Machine-learning estimates, not calculations

With surrogate HSE06, we obtain for C on O's site next to a vacancy of Si in alpha-quartz SiO2 [P3221] a binding energy for (C$_\text{O}$-V$_\text{Si}$)$^{+}$ formed from C$_\text{O}^{+}$ + V$_\text{Si}^{0}$ (energy released on pairing) of 8.92 eV.
Calculations on a defect pair of a substitutional Sr impurity at the Ga site and a substitutional S impurity at the N site (Sr$_\text{Ga}$–S$_\text{N}$) in hexagonal GaN with estimated HSE06 yield a binding energy for neutral defects (energy released on pairing) of 2.95 eV.
With ML-estimated HSE06, we obtain for a defect pair of a substitutional F impurity at the O site and a substitutional Be impurity at the Hf site (F$_\text{O}$–Be$_\text{Hf}$) in monoclinic HfO$_{2}$ [P2$_{1}$/c, monoclinic] a binding energy for neutral defects (energy released on pairing) of 4.92 eV.
With estimated HSE06, we obtain for a defect pair of N at an interstitial site and a substitutional Pt impurity (N$_\text{i}$–Pt$_\text{Si}$) in Si-I a binding energy for (Pt$_\text{Si}$-N$_\text{i}$)$^{0}$ formed from Pt$_\text{Si}^{0}$ + N$_\text{i}^{0}$ (energy released on pairing) of 1.47 eV.
Calculations on a defect pair of a native Zn interstitial and a substitutional Ga impurity at the Zn site (Zn$_\text{i}$–Ga$_\text{Zn}$) in wurtzite ZnO [P6$_{3}$mc, hexagonal] with surrogate HSE06 yield a binding energy for (Ga$_\text{Zn}$-Zn$_\text{i}$)$^{3+}$ formed from Ga$_\text{Zn}^{+}$ + Zn$_\text{i}^{2+}$ (energy released on pairing) of -1.06 eV.
Calculations on a defect pair of a substitutional Co impurity at the Si site and a substitutional Be impurity at the Si site (Co$_\text{Si}$–Be$_\text{Si}$) in 4H-SiC with ML-estimated HSE06 yield a binding energy for neutral defects (energy released on pairing) of 1.1 eV.
Calculations on a defect pair of a substitutional Zn impurity at the Zr site and a substitutional W impurity at the Hf site (Zn$_\text{Zr}$–W$_\text{Hf}$) in ordered Hf$_{0.5}$Zr$_{0.5}$O$_{2}$ [Pc, monoclinic] (atomically ordered alloy) with surrogate HSE06 yield a binding energy for (W$_\text{Hf}$-Zn$_\text{Zr}$)$^{2+}$ formed from W$_\text{Hf}^{2+}$ + Zn$_\text{Zr}^{0}$ (energy released on pairing) of 0.49 eV.
Calculations on a defect pair of a substitutional Na impurity at the Zr site and a substitutional Ge impurity at the Zr site (Na$_\text{Zr}$–Ge$_\text{Zr}$) in monoclinic ZrO$_{2}$ [P2$_{1}$/c, monoclinic] with ML-estimated HSE06 yield a binding energy for neutral defects (energy released on pairing) of 1.47 eV.